Wherever a method is named below, the value is a machine-learned estimate of what it would give, not a calculation or measurement. Some random noise has been added.

We report the estimated r2SCAN relaxed adhesion energy (work per area to split the interface, minimized over which surface keeps the impurity) for the CuAu(101)/LaAlO3(10-10) (rhombohedral perovskite structure) boundary decorated with 0.62 ML of C (remark: not checked against measurements) as 0.4 J/m2.
Question: For the vanadium interstitial and Ga on the Si sublattice in adjacent positions in the 4H-SiC lattice, what is the neutral-state binding energy in estimated HSE06? Answer: about 3.6 eV.
For the Pd interstitial located at the Ge(111)/In boundary (remark: an idealized interface), the estimated r2SCAN segregation energy (dopant energy at the best interface site minus that inside the semiconductor) is -1.9 eV.
For the relaxed film-substrate work of separation of the interface between In(101) and B-ended CuAl2-type Mo2B(001) containing 2.2e14 atoms/cm² of C (remark: this method has passed no lab check, and failed one on pairs that react), estimated r2SCAN+rVV10 yields about 1.8 J/m2.
Turning to Sb substituting for Si placed at the Ta3Au (relaxed from COD 1510309)-on-Si(110) interface (remark: an idealized interface), the estimated r2SCAN solute segregation energy (energy with the dopant at its preferred interface site less that with it in the semiconductor) amounts to -0.8 eV.
What does estimated r2SCAN give for the segregation energy per atom (most stable interface position minus a position inside the semiconductor) of substitutional Se at the HfIr3/Si(111) interface (remark: an idealized interface)? -2.7 eV.
For the Al interstitial as a nearest neighbour of a single Ni atom replacing Si in SiC (F-43m) (remark: all defects neutral), we find the estimated HSE06 pairwise binding energy to be 5.5 eV.
The defect binding energy (pair and separate parts all uncharged, positive means bound) for an extra Sc atom between lattice sites and the Al-on-Ga substitution on neighbouring sites in GaAs (F-43m), according to estimated HSE06, is 0.5 eV.
Note on silicon containing the Mo_Si substitutional defect and a single Al interstitial as nearest neighbours (remark: all defects neutral): defect-pair binding energy with estimated HSE06 is 2.6 eV.
The pair binding energy (neutral charge states, negative if unbound) for substitutional N with the S interstitial as its nearest neighbour in Si (Fd-3m), according to estimated HSE06, is about 2.2 eV.
The estimated r2SCAN value of the interfacial segregation energy for a single Hf interstitial at the interface that Ge(001) forms with Pt3Si (remark: an idealized interface) is about -2.95 eV.
The short answer is that the estimated HSE06 binding energy (drop in energy from two distant neutral defects to one neutral pair) for an extra Li atom on the monolayer adjacent to Hf on the Te sublattice in monolayer MoTe2 is about 1.6 eV.
